Source of all values: a machine-learned model estimating the named method's output, not calculations or measurements. Some random noise has been added.

The surrogate r2SCAN functional places the segregation energy (best interface site versus semiconductor bulk, negative values favour pile-up) for a single S atom replacing Si at the plane of contact between Ca and SiGe(100) (remark: an idealized interface) at about -3.2 eV.
Next is the S-on-Si substitution at the interface of Si(100) with an overlayer of VGe2 (remark: an idealized interface), where surrogate r2SCAN puts the segregation energy at about -2.37 eV.
As for an interface between amorphous Nb2O5 and Si(100) containing interstitial Zn (remark: an idealized interface; a learned potential made the glass), the energy of segregation (dopant at the optimal interface site minus dopant in the semiconductor) with surrogate r2SCAN comes out at -1.3 eV.
Within surrogate r2SCAN, the bulk-to-interface transfer energy (dopant energy at the best interface site minus that in the semiconductor) for the As_Si substitutional defect where Pt (fcc) meets SiGe(100) (remark: an idealized interface) comes to -0.8 eV.
For the segregation energy (final minus initial energy as the dopant leaves the semiconductor interior for the best interface site) for the Zn_Si substitutional defect at the junction of amorphous Ti0.6Zn0.4O1.6 and SiGe(100) (remark: an idealized interface; a learned potential made the glass), the surrogate r2SCAN value is -0.28 eV.
Entry for the N_i defect at the interface that Ge(111) forms with Hf5Si3 (remark: an idealized interface): surrogate r2SCAN interfacial segregation energy = -3.1 eV.
Within the surrogate r2SCAN approximation, the segregation energy (minimum dopant energy over interface sites minus its energy within the semiconductor) for the B_Ge substitutional defect at the Ni3Si (Cu3Au type)/Ge(111) interface (remark: an idealized interface) takes the value -0.4 eV.
Surrogate r2SCAN predicts the segregation energy per atom (most stable interface position minus a position inside the semiconductor) for an interstitial Nb atom at the buried interface of C49-TiSi2 (C49)-covered SiGe(110) (remark: an idealized interface) to be -2.36 eV.
In surrogate r2SCAN, the interfacial dopant segregation energy associated with S at a site normally held by Si at an interface site in the amorphous Al2O3/Si3Ge(001) stack (remark: an idealized interface; a learned potential made the glass) is -2.01 eV.
The minimum segregation energy (interface minus semiconductor interior, at the most favourable site) for the H interstitial at the interface between NiAl and Si(110) (remark: an idealized interface), according to surrogate r2SCAN, is -1.1 eV.
